Estimates for ideal, clean interfaces

At the estimated r²SCAN+rVV10 level, a film of fluorite-type RaF2(111) on cubic GaAs(111)B shows a work of separation W_sep of 1 J m⁻².
At the estimated r²SCAN+rVV10 level, a film of tetragonal CuAu(001) on orthorhombic AuSn4(010) shows a work of separation W_sep of 2.3 J m⁻².
At the estimated r²SCAN+rVV10 level, a film of TaN(10-10) (P-62m) on hexagonal Hf5Si3(0001) shows a work of separation W_sep of 4.4 J m⁻².
At the estimated r²SCAN+rVV10 level, a film of hexagonal Si3N4(10-10) on cubic BP(110) shows a work of separation W_sep of 2.2 J m⁻².
According to estimated r²SCAN+rVV10, Fm-3m Co(100) on P2/c ScNbO4(110) (remark: this method failed a lab check: work of separation) has a work of separation W_sep of 1.3 J m⁻².
At the estimated r²SCAN+rVV10 level, a film of CrSi2-type TaGe2(10-11) on tetragonal Ir3Si(110) shows a work of separation W_sep of 4.5 J m⁻².
According to estimated r²SCAN+rVV10, P63/mmc Nb2AlC(0001) on C2/m TaAs2(20-1) has a work of separation W_sep of 3.9 J m⁻².
At the estimated r²SCAN+rVV10 level, a film of cubic SnF3(100) on cubic MnO(100) shows a work of separation W_sep of 0.8 J m⁻².
At the estimated r²SCAN+rVV10 level, a film of tetragonal Ti5Te4(110) on rhombohedral Ga2O3(01-12) (remark: this method failed a lab check: work of separation) shows a work of separation W_sep of 1.1 J m⁻².
At the estimated r²SCAN+rVV10 level, a film of body-centered cubic Ta(110) on cubic ZrMo2(100) shows a work of separation W_sep of 4.5 J m⁻².
At the estimated r²SCAN+rVV10 level, a film of hexagonal YB2(10-11) on monoclinic ScTaO4(110) (remark: this method failed a lab check: work of separation) shows a work of separation W_sep of 1.4 J m⁻².
At the estimated r²SCAN+rVV10 level, Pm-3m HoTl(110) on C2/m Ni3Sn4(100) shows a work of separation W_sep of 2.7 J m⁻².
At the estimated r²SCAN+rVV10 level, a film of MAX-phase Zr2InN(0001) on Td-TaIrTe4(001) shows a work of separation W_sep of 1.6 J m⁻².
At the estimated r²SCAN+rVV10 level, a film of oP10-CrB4(101) on cubic YB12(100) shows a work of separation W_sep of 4.1 J m⁻².
At the estimated r²SCAN+rVV10 level, a film of cubic V3Sb(111) on hexagonal YGa2(0001) shows a work of separation W_sep of 3.7 J m⁻².
At the estimated r²SCAN+rVV10 level, Pm-3m HoRh(110) on I-42d CuBS2(101) (remark: this method failed a lab check: work of separation) shows a work of separation W_sep of 2.2 J m⁻².
At the estimated r²SCAN+rVV10 level, a film of rutile-type IrO2(110) on monoclinic Pt5Se4(001) shows a work of separation W_sep of 1.1 J m⁻².
According to estimated r²SCAN+rVV10, a film of tetragonal Mo2N(101) on cubic KBr(110) (remark: this method failed a lab check: work of separation) has a work of separation W_sep of 0.7 J m⁻².
According to estimated r²SCAN+rVV10, a film of FeB-type ZrGe(110) on cubic Fe3O4(100) has a work of separation W_sep of 1.9 J m⁻².
According to estimated r²SCAN+rVV10, a film of cubic HfW2(100) on tetragonal Ba2PbO4(001) (remark: this method failed a lab check: work of separation) has a work of separation W_sep of 2.2 J m⁻².
At the estimated r²SCAN+rVV10 level, Pm-3m ThTe(110) on I4/mmm Sm2O2Te(101) (remark: this method failed a lab check: work of separation) shows a work of separation W_sep of 1.4 J m⁻².
According to estimated r²SCAN+rVV10, a Sn(100) coating on GeO2(101) (rutile type) (remark: this method failed a lab check: a work of adhesion's change between two substrates) has a work of separation W_sep of 0.9 J m⁻².
At the estimated r²SCAN+rVV10 level, a film of Pu2C3-type Y2C3(110) on rhombohedral KYS2(10-14) (remark: this method failed a lab check: work of separation) shows a work of separation W_sep of 1.1 J m⁻².
According to estimated r²SCAN+rVV10, a film of monoclinic TaSb2(001) on tetragonal KAgO(110) (remark: this method failed a lab check: work of separation) has a work of separation W_sep of 2.5 J m⁻².